compound	symmetry	system	theory	remark	result
Rh₃Hf₂As₃	Fmmm	-	ML-r²SCAN	-	formation energy -0.8 eV/atom
SrTi4O8	P-1	-	ML-r²SCAN+U	-	electron effective mass 4 m_e
Cu₃Co₁₂Nb	I4/mmm	-	ML-r²SCAN	-	formation energy 0.1 eV/atom
AlPd₃H(211) slab	P4/mbm	-	ML-RPBE	-	adsorption energy of S by RPBE -1.1 eV
Sr₅Sb₂As	Amm2	-	ML-G0W0 with spin-orbit coupling	-	estimated band gap 0.7 eV
SnMgLiNaS₄(010) slab	Pc	-	ML-r²SCAN	-	ionization potential 6.2 eV
TaGaO₄(001) slab	Pbcn	from the bulk band edges	ML-HSE	-	ionization potential 8.9 eV
YbHg(110) [Pm3̄m] on top of BaHfN₂(001) [P4/nmm]	-	-	ML-r²SCAN+rVV10	this method failed a lab check	work of separation 0.9 J/m²
Bi12MnO20	I23	-	ML-r²SCAN+rVV10	-	bulk modulus 64 GPa
Au₂Se₃O₁₀	Cmc2₁	gold-site cadmium (Cd_Au)	ML-HSE	further charges may be stable	transition level above valence band (0/-1) 1.0 eV
Os₆BaSi₄	P6̄m2	-	ML-r²SCAN	-	plasma frequency 3.2 eV
MgAs	Pbca	neutral As vacancy, As-rich	ML-r²SCAN+rVV10	-	formation energy 2.3 eV
YAg₂PdF₈	P2/m	-	ML-r²SCAN	without LO-TO splitting	highest zone-center phonon 519 cm-1
SrZrO3/PbZr0.25Ti0.75O3 on Sr0.5Pb0.5Hf0.75Ge0.25O3(001)	-	-	an ML model of a dielectric-dependent hybrid+SOC	this method failed a lab check	hole barrier from the first layer into the second -1.5 eV
YGe₃	I4̄2d	-	ML-r²SCAN+rVV10	-	estimated band gap 0.0 eV
Al24InGa7Sb32	P21/m	interstitial O	an ML model of the study of a defect (r²SCAN+rVV10, against HSE06's band edges)	further charges may be stable	defect's formation energy in mid-gap, under the growth that favours it 2.4 eV
Pnma GeSe(100) on P63mc ZnO(10-10)	-	-	ML-r²SCAN+rVV10	this method failed a lab check	work of separation 0.8 J/m²
BiAg₃Te₄(001) slab	I4̄2m	-	ML-RPBE	-	adsorption energy of OH by RPBE 1.0 eV
fcc Pt	-	isolated Sc solute atom	ML-r²SCAN	-	heat of solution from its element -4.4 eV
zinc(0001)/sodium tantalate (010)	-	-	ML-r²SCAN+rVV10 with HSE06 band edges	-	electron barrier 0.4 eV
largely disordered Ti₃Hf on a hafnium oxide substrate, with 7 interfacial O atoms per nm²	-	-	ML-r²SCAN	a learned potential made the glass	unrelaxed work of separation 3.4 J/m²
bismuth oxyfluoride (001) [P4/nmm] on top of indium monoselenide (0001) [P6₃/mmc]	-	-	ML-r²SCAN+rVV10	this method failed a lab check	work of separation 0.3 J/m²
amorphous Hf62Lu25Y13 oxide	-	-	ML-r²SCAN+rVV10	a learned potential made the glass	Young's modulus 137 GPa
SiB3	Imma	interstitial S	an ML model of the study of a defect (r²SCAN, against HSE06's band edges)	further charges may be stable	defect's formation energy in mid-gap, under the growth that favours it 3.2 eV